Estimated by a model fitted to DFT

Mobile interstitial I with charge -1 in HfO2 (monoclinic) was studied in estimated HSE06, where its migration barrier equals 1.72 eV.

Within ML-predicted HSE06, Nb on Ge's site next to Si on Ge's site in rutile GeO2 in P42/mnm is found to have a binding energy with the Fermi level at the conduction band's bottom of 0.11 eV.

One Sc atom in place of a host Ga atom next to Cd on the Ga sublattice in zinc-blende GaAs in F-43m was studied in ML-HSE06, where its neutral binding energy equals 0.01 eV.

Within ML-predicted HSE06, an extra H atom between lattice sites paired with Sb substituting for Si at nearest-neighbour distance in zinc-blende SiGe in F-43m (an ordered alloy) (remark: shallow levels aren't counted) is found to have a thermodynamic charge transition level (+2/0) from the valence band of 0.06 eV.

The Ca_Zn-Fe_i pair in wurtzite ZnO was studied in ML-predicted HSE06, where its binding energy (attraction positive) for Ca_Zn(0) + Fe_i(+1) → Ca_Zn–Fe_i(+1) equals 0.13 eV.

Within surrogate HSE06, Re on W's site next to Se on S's site in tungstenite (WS2) in P63/mmc is found to have an energy released by the reaction Re_W(+1) + Se_S(0) → Re_W–Se_S(+1) of -0.11 eV.

Within surrogate HSE06, a single Mn interstitial as a nearest neighbour of O on the N sublattice in β-Si3N4 in P63/m is found to have a binding energy (attraction positive) for O_N(+1) + Mn_i(+2) → O_N–Mn_i(+3) of -1.63 eV.

Within estimated HSE06, Li on In's site next to Na on Ga's site in crystalline InGaZnO4, with Ga and Zn ordered in rows (remark: shallow levels aren't counted) is found to have a transition level above valence band (+1/0) of 0.3 eV.

Within ML-estimated HSE06, a complex of a Co_i interstitial and a Na_i interstitial in diamond cubic Si in Fd-3m (remark: shallow levels aren't counted) is found to have a +2/+1 transition level relative to the CBM (downward) of 0.43 eV.

C on Si's site next to Ti on Si's site in 4H-SiC in P63mc was studied in ML-predicted HSE06, where its reaction energy gain for C_Si(0) + Ti_Si(0) → C_Si–Ti_Si(0) equals 0.07 eV.

An I_O substitution paired with a Zr_Al substitution in sapphire (Al2O3) was studied in surrogate HSE06 (remark: shallow levels aren't counted), where its transition level above valence band (+3/+2) equals 0.41 eV.

The first-neighbour pair formed by substitutional Ti on the Ga site and Ta at a site normally held by Ga in monoclinic Ga2O3 was studied in ML-estimated HSE06, where its neutral complex dissociation energy equals 0.08 eV.

Vacancy-assisted C on O sites (with V_O) carrying total charge +2 in MgO in Fm-3m (rock-salt) was studied in estimated r2SCAN, where its migration barrier equals 2.5 eV.

Within ML-estimated r2SCAN, mobile interstitial Ta carrying total charge 0 in monoclinic ZrO2 is found to have a diffusion barrier of 2.56 eV.

Within ML-estimated r2SCAN, interstitial molybdenum diffusion in BeO in P63mc (wurtzite, charge +1) is found to have a migration energy of 2.04 eV.

A complex of copper in place of one indium atom and substitutional zinc on the gallium sublattice in CuAu-I ordered InGaAs2 (an ordered alloy) was studied in ML-HSE06, where its binding energy associated with Cu_In(0) + Zn_Ga(-1) + h⁺ → Cu_In–Zn_Ga(0) equals 0.14 eV.